Read every value below as a machine-learned estimate of what the stated method would give, not as a calculation or measurement. Some random noise has been added.

The surrogate HSE06 result for the interstitial-to-cluster binding energy of the defect in germanium made by adding the Fe_i defect to a vacancy with one As on neighbouring lattice sites (remark: all defects neutral) is 3.6 eV.
Checked the surrogate HSE06 defect-pair binding energy for the nearest-neighbour configuration of the Fe-on-Si substitution and interstitial Hf in SiGe (remark: all defects neutral) and got about 2.4 eV.
For the complex formed when interstitial Ti joins a complex of one vacancy and two Sb on adjoining lattice sites in germanium, we find the surrogate HSE06 interstitial trapping energy (energy before capture minus energy after, neutral charge states throughout) to be 2.4 eV.
Q: What is the surrogate HSE06 interstitial trapping energy for an extra Cu atom between lattice sites attached to the dopant-decorated vacancy N4V in Si (remark: all defects neutral)? A: 0.5 eV.
We report the surrogate HSE06 pair dissociation energy (energy needed to split the neutral pair into isolated neutral defects) for a substitutional Ga atom and the Pd_Ge substitutional defect on neighbouring sites in germanium as 0.2 eV.
For interstitial B trapped by a vacancy whose nearest neighbours include one Se in Ge (Fd-3m) (remark: all defects neutral), we find the surrogate HSE06 incremental interstitial binding energy to be 3.9 eV.
Using surrogate HSE06, we find that the binding energy (neutral pair relative to its separate neutral parts, positive if bound) for an extra Zn atom between lattice sites adjacent to a single W interstitial in germanium is about 1.04 eV.
For silicon containing Pd occupying one Si site and substitutional Ba as nearest neighbours (remark: all defects neutral), the defect-pair binding energy expected from surrogate HSE06 is 1.7 eV.
With surrogate HSE06, the pair stabilization energy (energy saved by combining two neutral defects into a neutral complex) for the nearest-neighbour configuration of Zn on the Si sublattice and Cu at an interstitial site in SiGe is 1.9 eV.
For a system consisting of the defect in Si (Fd-3m) made by adding the Mo interstitial to a vacant site bordered by three Bi in substitutional positions, the surrogate HSE06 interstitial binding energy (relative to the existing neutral cluster and a distant neutral interstitial, positive if bound) is about 1.3 eV.
Going by surrogate HSE06, the binding energy (cost of moving the two defects far apart, all species neutral) for an interstitial Na atom adjacent to the Ni interstitial in Si (Fd-3m) should be about 1.22 eV.
The short answer is that the surrogate HSE06 binding energy for an interstitial Ta atom in the first coordination shell of H on a host lattice site in Ge (remark: all defects neutral) is about 2.29 eV.
Result for a vacancy decorated with two Bi on adjacent substitutional sites in germanium with the Cu_i defect attached, surrogate HSE06 level, interstitial binding energy (relative to the existing neutral cluster and a distant neutral interstitial, positive if bound): 2.4 eV.
The neutral-interstitial binding energy that surrogate HSE06 assigns to interstitial Ru trapped by the GaV cluster in Si is 3.8 eV.
For a system consisting of a pair of adjacent defects in Ge (Fd-3m) comprising an extra W atom between lattice sites and Ta occupying one Ge site, the surrogate HSE06 neutral binding energy (referenced to the two isolated neutral defects, positive if pairing is favoured) is about 1.9 eV.
Note on a vacancy whose nearest neighbours include three Mg and one Sb in Si (Fd-3m): total binding energy (neutral cluster relative to all its separate neutral parts, positive if bound) with surrogate HSE06 is 6.6 eV.
This section concerns P on the Ge sublattice and the Al_i defect in adjacent positions in the SiGe, ordered as zinc blende (the real alloy is random) lattice, whose binding energy (cost of moving the two defects far apart, all species neutral) in surrogate HSE06 is 0.56 eV.
Here the pair binding strength (energy by which the neutral pair lies below its separate neutral constituents) for Fe substituting for Si directly beside Cl on a host lattice site in silicon is given by surrogate HSE06 as 1.9 eV.
